Surrogate-model predictions

{"formula": "Pm-3n V3Si(110) on Cmcm CaAg(010)", "xc": "ML-estimated r2SCAN+rVV10", "work of separation [J/m²]": 2.04}
{"formula": "hexagonal CuAlO2(10-10) covered by hexagonal WSe2(0001)", "xc": "ML-estimated r2SCAN+rVV10", "work of separation [J/m²]": 0.33}